Compound	Space group	System	Method	Remark	Result
Na₂Co₃AgSe₄S₂	P3̄m1, No. 164	-	ML-hybrid DFT (HSE06)	-	estimated band gap 1.01 eV
HfPd₃ deposited on silicon(111), with Hf segregated at the interface	-	-	ML-DFT (r2SCAN)	-	interface energy 0.53 J/m²
ScCrRh₄In₂	P4/mmm, No. 123	v_{Rh} (q = 0), Rh-rich	ML-DFT (r2SCAN)	-	formation energy 1.30 eV
GdWO4Cl	C2/m	-	ML-r2SCAN and HSE06	-	electronic permittivity 3.24
SrAu2In	R-3m	Au and In on each other's sites, charge: 0	ML-DFT (r2SCAN)	-	energy to exchange two nearby atoms 0.50 eV
CaB₄S₇	Pmn2₁, No. 31	Li_{Ca}	ML-r2SCAN with HSE06 band edges	further charges may be stable	transition level above valence band (0/-1) 0.54 eV
amorphous Mg46Pd32Si22 oxide	-	-	ML-DFT (r2SCAN)	a learned potential made the glass	estimated gap with tail states 2.73 eV
La2Ni4PtSb3	P-4m2	-	ML-DFT (r2SCAN)	-	shear modulus 34.1 GPa
TaRh₆In₅	P2/m, No. 10	-	ML-DFT (r2SCAN)	-	shear modulus 66 GPa
W3Mo on amorphous ZrO2	-	-	ML-DFT (r2SCAN)	a learned potential made the glass	unrelaxed work of separation 3.08 J/m²
Cu2CdSiTePo3	Cm	neutral Cu vacancy, Cu-rich	ML-DFT (r2SCAN)	-	formation energy -0.03 eV
GdVO₄	Cmcm, No. 63	Oᵢ	ML-r2SCAN with HSE06 band edges	further charges may be stable	transition level above valence band (0/-1) 2.89 eV
interface between MoAl and alumina	-	-	ML-DFT (r2SCAN)	a learned potential made the glass	unrelaxed work of separation 1.59 J/m²
CeGdH2Br4	P-6m2	-	ML-hybrid DFT (HSE06)	-	estimated band gap 3.84 eV
interface between lanthanum and alumina, with 2 interfacial O atoms per nm²	-	-	ML-DFT (r2SCAN)	a learned potential made the glass; this method failed a lab check	effective work function 3.36 eV
potassium tantalate/SrZr₀.₅Sn₀.₅O₃ interface, (001) orientation, at the in-plane lattice constant of GdScO₃	-	-	an ML model of a dielectric-dependent hybrid with spin–orbit coupling	this method failed a lab check	electron barrier from the first layer into the second 2.67 eV
Sr7Al6In7Bi7Pd15	Pmm2	-	ML-DFT (r2SCAN)	-	plasma frequency 3.35 eV
Na₂Ca₂MgAl₂NiO₈	Pc, No. 7	-	ML-hybrid DFT (HSE06)	-	estimated band gap 4.22 eV
GaAs₀.₄₃₇₅P₀.₅₆₂₅/GaAs₀.₈₇₅P₀.₁₂₅ interface, (001) orientation, at the in-plane lattice constant of GaP	-	-	ML-HSE06 with spin–orbit coupling	this method failed a lab check	hole barrier from the first layer into the second -0.29 eV
SO	P1, No. 1	-	ML-r2SCAN+rVV10	-	electron effective mass 1.96 electron masses
SrLa₂Ga₁₁CoPt₄	C2/m, No. 12	(001) surface plane	ML-DFT (r2SCAN)	-	adsorption energy of H by r2SCAN -0.31 eV
Cu2SSe3	Cc	-	ML-r2SCANh	-	static dielectric constant 12.1
TaNi₃ deposited on indium phosphide (001)	-	-	ML-DFT (r2SCAN)	-	interface energy 0.58 J/m²
Ag₂YAlHf₂S₈	P222₁, No. 17	(001) surface plane	ML-DFT (r2SCAN)	-	ionization energy 6.17 eV
Sr₀.₅Pb₀.₅Sn₀.₇₅Ti₀.₂₅O₃/Sr₀.₅Pb₀.₅HfO₃ interface, (001) orientation, at the in-plane lattice constant of PbSnO₃	-	-	an ML model of a dielectric-dependent hybrid with spin–orbit coupling	this method failed a lab check	electron barrier from the first layer into the second 0.50 eV
a-Fe₁₈N₁₂Ni₇₀	-	-	ML-DFT (r2SCAN)	a learned potential made the glass	formation energy 0.08 eV/atom
interface between CaIr and hafnium oxide, with 4.5 interfacial O atoms per nm²	-	-	ML-DFT (r2SCAN)	a learned potential made the glass; this method failed a lab check	effective work function 3.63 eV
La solute in Ir at 700 K	-	-	ML-DFT (r2SCAN)	-	free energy of segregation to grain boundaries -2.20 eV
Sc5S7	I4/m	-	ML-r2SCAN+rVV10, quasi-harmonic to first order	-	mean linear thermal expansion at 300 K by r2SCAN 11.0 10⁻⁶/K
CsBeVS3	Cmcm	N on S's site	ML-hybrid DFT (HSE06)	further charges may be stable	transition level above valence band (0/-1) 0.78 eV
interface between ReNi and silica	-	-	ML-DFT (r2SCAN)	a learned potential made the glass	unrelaxed work of separation 0.81 J/m²
tungsten(110) (Im3̄m) on a tetragonal silver gallium sulfide (101) substrate	-	-	ML-r2SCAN+rVV10	this method failed a lab check	work of separation 2.44 J/m²